Crystal  Symmetry  Functional  Remark  Result
amorphous As80Zr20 oxide  -  an ML model of a learned potential  -  density 3.80 g/cm³
amorphous Ga0.65In0.2Mg0.15O1.42  -  ML-r2SCAN+rVV10  a learned potential made the glass  density 5.35 g/cm³
InSb3O6  P21/c, no. 14  ML-r2SCAN  -  predicted band gap 2.52 eV
amorphous strontium oxynitride (SrO0.521N0.319)  -  ML-r2SCAN+rVV10  a learned potential made the glass  Young's modulus 41.3 GPa